Neural-network predictions for known or invented materials (not simulated directly)

an ML model of the study of adsorption in HSE06+D4 (starting from r2SCAN+U's structures) predicts that the (110) InAs3Se6 surface (Cmc2_1) has an energy of adsorption of CO from the D4-corrected HSE06 hybrid functional of -0.16 eV.

ML-r2SCAN+rVV10 gives Si4F6O6 (P-1) a K_0 of 27.7 GPa.

ML-HSE06 + SOC gives Al0.3125Ga0.6875As0.625Sb0.375/GaAs on AlAs0.875Sb0.125(001) (remark: this method failed a lab check) a conduction band offset ΔE_c (positive if lower in Al0.3125Ga0.6875As0.625Sb0.375) of -0.40 eV.

ML-r2SCAN with HSE06's shift gives amorphous Hf45Pb43Bi12 oxide (remark: a learned potential made the glass; this method failed a lab check) a predicted E_Tauc of 3.17 eV.

ML-HSE06 predicts that LiSr2Y2Ge2O8(TaO4) (I41/acd) has a predicted band gap E_g of 5.36 eV.

ML-HSE06 predicts that C15H17N3OS (P-1) has a predicted band gap E_g of 3.73 eV.

ML-r2SCAN+rVV10 gives In7Sn2Te3S6 (I4/mmm) a plasma frequency ω_p of 3.28 eV.

ML-r2SCAN+rVV10 gives a neutral Te vacancy in In5Te3 (Cmcm) (Te-rich) a formation energy E_f of 1.46 eV.

ML-r²SCAN predicts that PbNi2Mg (Fm-3m) has a K_0 of 109 GPa.

ML-HSE06 predicts that Ca4Mg2TiCrNiS10 (Imm2) has a total (electronic + ionic) dielectric constant of 19.4.

ML-r2SCAN+rVV10 gives Na3SbO3 (P2_13) a shear modulus of 22.2 GPa.

ML-r2SCAN on a learned potential's paths predicts that O migration by the vacancy mechanism in GdTaO4 (P21/c) (charge: -2, path: the easiest) has an E_m of 0.55 eV.